Estimated by a model fitted to DFT

Formula; Symmetry; Case; Method; Remark; Result
germanium; -; Bi_Ge-N_i pair; ML-predicted HSE06; shallow levels aren't counted; energy of the +1/0 transition above the valence band top 0.15 eV
rutile SnO2; -; Ca_Sn substitutional defect directly beside S on the O sublattice; ML-predicted HSE06; -; binding energy (positive if they attract) (Fermi level at the conduction band's bottom) 0.34 eV
alpha-GaN; -; complex of substitutional Cl on the N sublattice and Sc on the Ga site; surrogate HSE06; -; energy released by the reaction Cl_N(0) + Sc_Ga(0) → Cl_N–Sc_Ga(0) 0.26 eV
α-quartz SiO2; -; Fe atom at an interstitial site carrying total charge 0; ML-r2SCAN; -; migration barrier 0.25 eV
monoclinic HfO2; -; nearest-neighbor pair of an extra, interstitial Cr atom and substitutional F on the O sublattice; surrogate HSE06; -; pair binding energy at total charge -3 0.85 eV
ZnTe; F-43m; migration of interstitial He, zinc-blende, charge 0; estimated HSE06; -; migration barrier 0.65 eV
tungstenite (WS2); P63/mmc; Se_S-Si_W complex; ML-estimated HSE06; -; binding energy of the neutral pair -0.06 eV
Si2N2O; Cmc21; single O vacancy in the first coordination shell of Cl on the N sublattice; ML-HSE06; -; association energy for Cl_N(-2) + v_O(0) → Cl_N–v_O(-2) 1.2 eV
Sc2O3; -; interstitially diffusing Cu with charge +1, bixbyite; ML-r2SCAN; -; migration barrier 1.07 eV
HfZrO4; Pc; interstitial Co beside Be in place of one Hf atom, an ordered alloy; ML-HSE06; shallow levels aren't counted; transition level for +2/+1 relative to the VBM 1.37 eV
In0.5Ga0.5As, with In and Ga in alternate (001) planes (the real alloy is mostly random); -; Zn atom occupying an In site beside substitutional Te on the As sublattice; ML-predicted HSE06; -; Fermi-level-dependent binding energy at mid-gap 0.43 eV
InGaZnO4; P2/m; nearest-neighbour pair of a vacancy on the O sublattice and Lu occupying one Zn site, an ordered alloy; ML-HSE06; -; binding energy associated with Lu_Zn(+1) + v_O(+2) → Lu_Zn–v_O(+3) -0.75 eV
2H-MoS2; -; nearest-neighbour configuration of substitutional P on the S site and one Ag atom in place of a host Mo atom; ML-predicted HSE06; -; binding energy evaluated at mid-gap 0.49 eV
4H-SiC; P63mc; F on C's site next to Mo on C's site; surrogate HSE06; shallow levels aren't counted; +1/0 charge-state transition energy above the VBM 2.35 eV
θ-Al2O3; -; Cl in place of one O atom next to Ni at an Al site; surrogate HSE06; -; complex binding energy for total charge +1 0.62 eV
Si3N4; -; +2 state of O atom at an interstitial site, β-phase; ML-estimated r2SCAN; -; long-range migration barrier 1.2 eV
2H-WSe2; P63/mmc; nearest-neighbor pair of a Na_W substitution and a gallium atom occupying a tungsten site; ML-HSE06; -; energy lowering upon pairing, Ga_W(-1) + Na_W(-1) → Ga_W–Na_W(-2) 0.78 eV
bulk hexagonal BN; -; Mn_B-V_N complex; estimated HSE06; shallow levels aren't counted; (+1/0) level measured from the valence band maximum 1.48 eV
cubic Y2O3; Ia-3; Ba on Y's site next to interstitial vanadium (V, which isn't a vacancy); ML-estimated HSE06; shallow levels aren't counted; charge-state transition level (+2/+1) referenced to the VBM 2.59 eV
wurtzite AlN; -; Cd_Al-V_Al pair; surrogate HSE06; -; fixed-charge binding energy for Cd_Al(-1) + v_Al(0) → Cd_Al–v_Al(-1) 0.14 eV
zinc-blende GaAs; -; substitutional P on the Ga sublattice diffusing with a Ga vacancy with charge -1; ML-predicted r2SCAN; -; kinetic barrier to long-range diffusion 2.71 eV
CdTe; -; Ta on the Cd site paired with a Cd vacancy with charge +1, zinc-blende; ML-estimated r2SCAN; -; diffusion barrier 1.51 eV
cuprite Cu2O; -; N substituting for O with the Te-on-O substitution as its nearest neighbour; ML-predicted HSE06; -; complex binding energy with E_F at mid-gap 0.1 eV
sphalerite ZnSe; -; V_Se-O_i complex; surrogate HSE06; -; binding energy (positive if they attract) (v_Se(+2) + O_i(0) → v_Se–O_i(+2)) 0.78 eV
TiO2; I41/amd; Pt migration by the interstitial mechanism, anatase, charge 0; surrogate r2SCAN; -; migration barrier 1.28 eV
SiGe, ordered as zinc blende (the real alloy is random); -; Ba_Ge-O_Ge pair; surrogate HSE06; shallow levels aren't counted; transition level for -1/-2 relative to the VBM 1.07 eV
zircon (ZrSiO4); -; pair made of Sc incorporated on the Si sublattice and interstitial vanadium; ML-hybrid DFT (HSE06); shallow levels aren't counted; trap level E_t − E_v (2+/1+) 2.77 eV
silicon; -; nearest-neighbor pair of an extra, interstitial Li atom and Sb in place of one Si atom; surrogate HSE06; -; energy released by the reaction Sb_Si(+1) + Li_i(+1) → Sb_Si–Li_i(+2) -0.4 eV
zinc-blende GaSb; -; In at a Ga site next to P in place of one Sb atom; estimated HSE06; -; binding energy (attraction positive) for In_Ga(0) + P_Sb(0) → In_Ga–P_Sb(0) 0.14 eV
zinc-blende InP; -; substitutional Sn on the In sublattice beside a K atom occupying an In site; estimated HSE06; shallow levels aren't counted; 0/-1 level below the conduction band minimum 1 eV
zinc-blende BAs; -; vacant B site and P substituting for B on neighbouring sites; ML-HSE06; shallow levels aren't counted; transition level above valence band (0/-1) 0.86 eV
monoclinic ZrO2; -; first-neighbour pair formed by substitutional Nb on the Zr site and one Mg atom in place of a host Zr atom; ML-predicted HSE06; shallow levels aren't counted; ε(-1/-2) above the valence band maximum 4.24 eV